Surrogate-model predictions for materials that may not exist:

With ML-HSE, we obtain for a (11-2)-oriented Cs2CdCu2Cl4O14 surface [No. 2] (from the bulk band edges) an ionization potential of 7.79 eV.
With ML-r2SCAN+rVV10, we obtain for a-C0.73Si0.27 (1.898 g/cc) (remark: a learned potential made the glass) a formation energy of 0.57 eV per atom.